Machine-learning estimates, not calculations

ML-predicted r²SCAN+rVV10 run on P21/c Co2Al9(101) on Pm-3m RuAl(111) finished: work of separation = 4.98 J/m²
ML-predicted r²SCAN+rVV10 run on cubic YZn(110) on tetragonal InGaSb2(112) [zincblende (110)] (remark: this method failed a lab check: work of separation) finished: work of separation = 1.75 J/m²
ML-predicted r²SCAN+rVV10 run on hexagonal PdTe(10-10) on orthorhombic CaAg(001) finished: work of separation = 1.77 J/m²
ML-predicted r²SCAN+rVV10 run on rhombohedral Bi3Se4(0001) on tetragonal SnO2(101) (remark: this method failed a lab check: work of separation) finished: work of separation = 0.62 J/m²
ML-predicted r²SCAN+rVV10 run on P42/n Nb3Si(100) on Fd-3m YNi2(100) finished: work of separation = 3.85 J/m²
ML-predicted r²SCAN+rVV10 run on hexagonal Cd(0001) on fcc Cu(110) finished: work of separation = 2.26 J/m²
ML-predicted r²SCAN+rVV10 run on Pa-3 PtAs2(100) on Fm-3m HoN(100) finished: work of separation = 1.08 J/m²
ML-predicted r²SCAN+rVV10 run on Fm-3m Ag(110) on Cmc21 K2S3(100) (remark: this method failed a lab check: work of separation) finished: work of separation = 0.69 J/m²
ML-predicted r²SCAN+rVV10 run on tetragonal Ti5Si4(001) on hexagonal Ti(10-10) finished: work of separation = 4.5 J/m²
ML-predicted r²SCAN+rVV10 run on α-Th(100) on orthorhombic ZrPtGe(100) finished: work of separation = 3.41 J/m²
ML-predicted r²SCAN+rVV10 run on rhombohedral HgIn(10-14) on fcc Au(100) finished: work of separation = 1.98 J/m²
ML-predicted r²SCAN+rVV10 run on hexagonal SrAg5(0001) on MAX-phase Ti2AlN(0001) finished: work of separation = 3.12 J/m²
ML-predicted r²SCAN+rVV10 run on bcc Li(100) on cubic Mg2Sn(110) (remark: this method failed a lab check: work of separation) finished: work of separation = 1.15 J/m²
ML-predicted r²SCAN+rVV10 run on orthorhombic Zr2Se(110) on bcc Nb(110) finished: work of separation = 2.99 J/m²
ML-predicted r²SCAN+rVV10 run on trigonal PtSe2(0001) on hexagonal Zr(10-10) finished: work of separation = 2.44 J/m²
ML-predicted r²SCAN+rVV10 run on hexagonal Zr5Si3(10-10) on rhombohedral NaScO2(0001) (remark: this method failed a lab check: work of separation) finished: work of separation = 0.66 J/m²
ML-predicted r²SCAN+rVV10 run on P213 RuGe(100) on P63mc AlN(10-10) finished: work of separation = 2.25 J/m²
ML-predicted r²SCAN+rVV10 run on cubic YPd3(100) on cubic ZrC(100) finished: work of separation = 2.8 J/m²
ML-predicted r²SCAN+rVV10 run on P-43n Ag3PO4(110) on Pnma SrHfO3(001) finished: work of separation = 1.52 J/m²
ML-predicted r²SCAN+rVV10 run on cubic HfRu(110) on TiO2(101) [I4_1/amd] (remark: this method failed a lab check: work of separation) finished: work of separation = 2.15 J/m²
ML-predicted r²SCAN+rVV10 run on cubic ScSe(100) on cubic RbF(100) (remark: this method failed a lab check: work of separation) finished: work of separation = 0.53 J/m²
ML-predicted r²SCAN+rVV10 run on fluorite-type DyH2(110) on NaCl-type LiH(100) (remark: this method failed a lab check: work of separation) finished: work of separation = 0.62 J/m²
ML-predicted r²SCAN+rVV10 run on film of Li(110) on Ca-terminated orthorhombic perovskite-type CaZrO3(010) (remark: this method failed a lab check: a work of adhesion's change between two substrates) finished: work of separation = 0.99 J/m²
ML-predicted r²SCAN+rVV10 run on film of TiAl(101) on FeB-type ZrSi(111) (remark: this method has passed no lab check, and failed one on pairs that react) finished: work of separation = 2.78 J/m²